Compound & Theory & Remark & Work of separation W$_{sep}$ [J/m^2] \\
\hline
cubic CaF$_2$(111) with a monoclinic ZrTe$_3$(001) overlayer, coincidence cell 2 & ML-r2SCAN+rVV10 & this method failed a lab check & 0.25 \\